Every entry in this file is a machine-learned estimate of what the listed functional would return, not a calculated or measured result. Some random noise has been added.

Estimated pair binding strength (energy by which the neutral pair lies below its separate neutral constituents) for C at a site normally held by Se paired with one Zn atom adsorbed on the sheet at nearest-neighbour distance in monolayer MoSe2 (ML-estimated HSE06): about 2.56 eV.
Note on a single Ta atom replacing Ge adjacent to Ba substituting for Si in SiGe, ordered as zinc blende (the real alloy is random): neutral-state binding energy with ML-estimated HSE06 is 3.55 eV.
For a film of Sn(100) on Mo5Si3(101) (W5Si3 structure) with 1.9e14 F atoms per square centimetre at the interface (remark: this method has passed no lab check, and failed one on pairs that react), ML-estimated r2SCAN+rVV10 gives the interfacial work of separation (both surfaces relaxed, impurity retained by the one that binds it more strongly) as 1.6 J/m2.
Property: dopant segregation energy; system: the Ag_i defect at the buried interface of PdGa5-covered Si(110) (remark: an idealized interface); ML-estimated r2SCAN value: -2.1 eV.
For Si (Fd-3m) containing Co on the Si sublattice and Zn substituting for Si as nearest neighbours, the ML-estimated HSE06 binding energy (drop in energy from two distant neutral defects to one neutral pair) is 0.7 eV.
The ML-estimated r2SCAN relaxed separation work for rock salt-type VN(001) covered first with 6.6 atoms/nm² of C and then with Sn(100) (remark: not checked against measurements) is 0.6 J/m².
For the bulk-to-interface transfer energy (dopant energy at the best interface site minus that in the semiconductor) for Ru at an interstitial site at the boundary between SiGe(001) and a film of LuSi (remark: an idealized interface), the ML-estimated r2SCAN value is about -1.77 eV.
The ML-estimated HSE06 number for the binding energy (separated minus paired, all defects neutral) of a defect pair in monolayer WS2 with an added Mn atom on top of the layer next to the Hf_W substitutional defect is about 2.4 eV.
As for Sr-ended orthorhombic perovskite-type SrHfO3(101) coated with Mo(110), with B at an areal density of 4.5 nm^-2 at the boundary (remark: not checked against measurements), the interfacial work of separation with ML-estimated r2SCAN comes out at about 1.5 J/m².
Question: For a pair of adjacent defects in Ge (Fd-3m) comprising the C_i defect and the B_i defect, what is the binding energy (separated minus paired, all defects neutral) in ML-estimated HSE06? Answer: about 3.1 eV.
For an interstitial O atom immediately neighbouring a single Cr atom replacing W in WSe2 (P63/mmc), ML-estimated HSE06 gives the neutral-pair binding energy (positive when the pair is more stable than its separate neutral parts) as 0.7 eV.
Turning to the first-neighbour pair formed by a substitutional Au atom and Br on a host lattice site in Si (Fd-3m), the ML-estimated HSE06 defect-pair binding energy (all species neutral, positive for attraction) amounts to 2.1 eV.
Q: What is the ML-estimated HSE06 binding energy (neutral pair relative to its separate neutral parts, positive if bound) for an empty Ga lattice site with the Li-on-Ga substitution as its nearest neighbour in zinc-blende GaP? A: 1.18 eV.
At the ML-estimated HSE06 level, the neutral complex binding energy for a single Ru atom replacing Ge and Mn at an interstitial site on neighbouring sites in germanium is 1.7 eV.
Q: What is the ML-estimated r2SCAN+rVV10 work of separation after relaxation for an interface holding 9.0 atoms/nm² of Cl between Ru(0001) and ZrO2(-111) (baddeleyite structure) (remark: this method failed a lab check: a work of adhesion's change between two substrates)? A: 0.6 J/m².
